Approximate values: calculated results with some random noise added.

Our approximate r2SCAN (Ansatz, on a learned potential's structure, mesh ang: 32) estimate of the segregation energy per defect for a Ru (20-23) GB with a compressed-site vacancy and with C segregated to interstice 3 and S to the expanded substitutional site is -1.70 eV.
Checked the approximate DFT-HSE06 metastable transition level below conduction band (+4/+3) for C on the O site in hexagonal La₂O₃ (remark: the host may rearrange around C_O(+4)) and got about 1.60 eV.
The value we adopt for the approximate r2SCAN with HSE06 band edges hole barrier of a WSi₂/GaAs(100) Schottky junction (remark: this method failed a lab check: a barrier's change between two contacts on one III–V crystal; this method failed a lab check: a barrier's change between two nitrides or other such compounds on Si or Ge) is about 0.32 eV.
In this work, the migration barrier (in all three dimensions) for Se migration by the vacancy mechanism in SiC (F-43m, 3C, on Si's site, paired with a vacancy of Si, charge 0, unpaired electrons: 2) (remark: In r2SCAN the search met a form with two or more host atoms on other elements' sites, 1.6 eV under the path's top) at the approximate DFT-r2SCAN level is about 4.85 eV.
The binding energy (positive if they attract) (As_B(0) + C_As(-1) → As_B–C_As(-1)) that approximate DFT-r2SCAN assigns to As on the B site next to C on the As site in cubic BAs (remark: As_B–C_As can rearrange into a lower defect) is about 1.6 eV.
The hole barrier for P6₃/mmc Zr₂InN(0001)/P3₁21 Te(10-10) (remark: this method failed a lab check: a barrier's change between two metals on one substrate), according to approximate r2SCAN+rVV10 with HSE06 band edges, is 0.58 eV.
Turning to a largely disordered WY gate on HfO₂, interfacial oxygen 7 nm⁻² (remark: a learned potential made the glass), the approximate DFT-r2SCAN unrelaxed work of separation amounts to 3.2 J/m².
The table lists the approximate DFT-HSE06 metastable transition level below conduction band (-1/-2) for C on the Si site next to a H interstitial in beta-Si₃N₄ as about 1.28 eV.
The conduction offset (film less substrate) that approximate r2SCAN+rVV10 with HSE06 band edges assigns to F-43m AlP(100) on a Pnma Sr₂Si(001) substrate is -0.1 eV.
